Predictions of a model fitted to DFT for known or invented materials.

With ML-r²SCAN+rVV10, we obtain for amorphous La46Cu37Si17 oxide (remark: a learned potential made the glass) a mass density of 5.6 g/cm^3.

With ML-r²SCAN+rVV10, we obtain for amorphous Ta58Hf28Zn14 oxide (remark: a learned potential made the glass) a mass density of 8.1 g/cm^3.

Calculations on amorphous Ta53Zr41Si6 oxide with ML-r²SCAN+rVV10 (remark: a learned potential made the glass) yield a mass density of 6.6 g/cm^3.

Calculations on a-ZnSiTiOx (Zn:Si:Ti = 51:37:12) with ML-r²SCAN+rVV10 (remark: a learned potential made the glass) yield a mass density of 3.9 g/cm^3.

With ML-r²SCAN+rVV10, we obtain for a-TiGeLaOx (Ti:Ge:La = 61:23:16) (remark: a learned potential made the glass) a mass density of 4.5 g/cm^3.

Calculations on a-AlHfTaOx (Al:Hf:Ta = 55:38:7) with ML-r²SCAN+rVV10 (remark: a learned potential made the glass) yield a mass density of 6.5 g/cm^3.

With ML-r²SCAN+rVV10, we obtain for amorphous N79Si21 oxynitride with 59% N (remark: a learned potential made the glass) a mass density of 2.9 g/cm^3.

With ML-r²SCAN+rVV10, we obtain for a-SnZnWInOx (Sn:Zn:W:In = 57:26:11:6) (remark: a learned potential made the glass) a mass density of 6.5 g/cm^3.

With ML-r²SCAN+rVV10, we obtain for a-Na-Al-O-N (cation ratio Na:Al = 80:20, N/(N+O) = 0.08) (remark: a learned potential made the glass) a mass density of 2.8 g/cm^3.

With ML-r²SCAN+rVV10, we obtain for a-SiAlHfOx (Si:Al:Hf = 46:35:19) (remark: a learned potential made the glass) a mass density of 3.9 g/cm^3.

With ML-DFT (r2SCAN), we obtain for Zr–B metallic glass (68 at.% Zr and 32 at.% B) (remark: a learned potential made the glass) a mass density of 6.2 g/cm^3.

With ML-r²SCAN+rVV10, we obtain for a-AlZnOx (Al:Zn = 63:37) (remark: a learned potential made the glass) a mass density of 3.9 g/cm^3.

With ML-DFT (r2SCAN), we obtain for Ni–Ga–Ir–B metallic glass (47 at.% Ni, 26 at.% Ga, 9 at.% Ir and 18 at.% B) (remark: a learned potential made the glass) a mass density of 9.5 g/cm^3.

With ML-r²SCAN+rVV10, we obtain for a-MgLaOx (Mg:La = 68:32) (remark: a learned potential made the glass) a mass density of 4.5 g/cm^3.

Calculations on amorphous Ga69Sn26Ag5 oxide with ML-r²SCAN+rVV10 (remark: a learned potential made the glass) yield a mass density of 5.8 g/cm^3.

With ML-DFT (r2SCAN), we obtain for a-Fe–Al–Se (86 at.% Fe, 4 at.% Al and 10 at.% Se) (remark: a learned potential made the glass) a mass density of 7.3 g/cm^3.